Rough figures, taken from calculations and perturbed at random

zinc-blende SiGe, complex of P on the Si site and a Sb atom occupying a Si site, an ordered alloy; approximate HSE06; ε(+2/+1) measured down from the conduction band edge 0.67 eV
wurtzite GaN, C on Ga's site next to In on Ga's site; approximate HSE06; energy of the +1/0 transition below the conduction band bottom 0.18 eV
monoclinic HfO2 (P21/c), O_i defect paired with one H atom in an interstitial position at nearest-neighbour distance; approximate HSE06; E_C − ε(+1/-1) 3.74 eV
4H-CSi, pair made of a vanadium dopant on a Si site and a Si-on-C antisite; approximate DFT-HSE06; Ec − ε(+/0) 2.12 eV
θ-Al2O3 (C2/m), Hf on Al's site next to a vacancy of O; approximate HSE06; charge transition level (0/-1) below the conduction band minimum 0.73 eV
hexagonal La2O3 (P-3m1), Y substituting for La and a single Y atom replacing La side by side; approximate HSE06; ε(0/-1) measured down from the conduction band edge 0.4 eV
beta-Ga2O3, Zn occupying one Ga site in the first coordination shell of the N-on-O substitution; approximate HSE06; transition level below conduction band (+3/+2) 2.95 eV
wurtzite ZnO, 1NN complex of the Zn monovacancy with the Zn monovacancy; approximate HSE06 (remark: v_Zn–v_Zn(-4) may not be converged); transition level below conduction band (-3/-4) 0.51 eV
rutile GeO2, H_i defect as a nearest neighbour of a vacancy on the O sublattice; approximate HSE06 (remark: the atom fills the vacancy; at or just beyond a band edge in HSE06); CBM-referenced depth of ε(+1/-1) -0.1 eV
rhombohedral perovskite LaAlO3, interstitial H atom paired with the La monovacancy at nearest-neighbour distance; approximate HSE06 (remark: the host may rearrange around v_La–H_i(+2); a lower state of v_La–H_i(+2) may be missing; the host may rearrange around v_La–H_i(+1)); charge transition level (+2/+1) below the conduction band minimum 4.39 eV
zinc-blende GaAs (F-43m), single Ga atom replacing As immediately neighbouring Si substituting for As; approximate HSE06; -2/-3 level below the conduction band minimum 0.42 eV